Compound  Theory  ΔG_seg (bulk → GB) [eV]
Ti(Te) alloy at 700 K  ML-DFT (r2SCAN)  -0.44
Al(O) alloy at 750 K  ML-DFT (r2SCAN)  -0.30
Ta(Re) alloy at 800 K  ML-DFT (r2SCAN)  -0.13
Ta(Tc) alloy at 550 K  ML-DFT (r2SCAN)  -0.19